Provenance: each value below was estimated by a machine-learned model emulating the named method, and none was calculated or measured. Some random noise has been added.

What does estimated HSE06 give for the binding energy (cost of moving the two defects far apart, all species neutral) of the nearest-neighbour configuration of a single Hf atom replacing Ge and a substitutional Y atom in Ge (Fd-3m)? 1.8 eV.
Going by estimated HSE06, the neutral-pair binding energy for Na substituting for Al immediately neighbouring Mo at an interstitial site in AlN (P63mc) should be 6.28 eV.
Turning to a monovacancy with four Se substituted in its first shell in Si (remark: all defects neutral), the estimated HSE06 total cluster binding energy amounts to 10.60 eV.
Modelling the vacancy-dopant cluster S3NV in Si (Fd-3m) (remark: all defects neutral) with estimated HSE06, one finds that the total vacancy-dopant binding energy is 11.00 eV.
Estimated r2SCAN predicts the segregation energy per dopant atom for an interstitial Ag atom in the interfacial region of Sb (arsenic type)/Ge(110) (remark: an idealized interface) to be -2.25 eV.
The predicted attachment energy (one extra neutral interstitial joining a neutral cluster, positive if bound) for one S atom in an interstitial position attached to a vacancy whose nearest neighbours include four Ge in silicon, using estimated HSE06, is about 4.3 eV.
